# Approximate values from a learned model for possibly hypothetical materials

We ran ML-DFT-r2SCAN on amorphous Hf37Ti35Al28 oxide (remark: a learned potential made the glass) and found that its static k value is 18.7.
We ran ML-DFT-r2SCAN on Bi<sub>6</sub>Ni<sub>10</sub>Sr (Pnma) and found that its predicted band gap is 0.00 eV.
We ran ML-DFT-r2SCAN on the (100) surface of Er3GaS6 (Cmc21) (remark: 4f levels left out) and found that its IP is 5.73 eV.
When monolayer WSi2N4 on VTe2 is calculated with ML-r2SCAN+rVV10, the unrelaxed separation energy per unit area is 0.29 J/m^2.